Calculated results with some random noise added

## monoclinic hafnium dioxide, aluminum-tantalum pair (AlHf–TaHf)
approximate HSE06 results
transition level above valence band (+1/0): 0.17 eV